Machine-learning estimates, not calculations

beta-Si3N4, nearest-neighbour pair of one Al atom in place of a host Si atom and O at a site normally held by N by estimated HSE06 => equilibrium binding energy at mid-gap 1.3 eV
4H-SiC, Be on C's site next to Sc on Si's site by estimated HSE06 => pair binding energy at total charge -2 -0.08 eV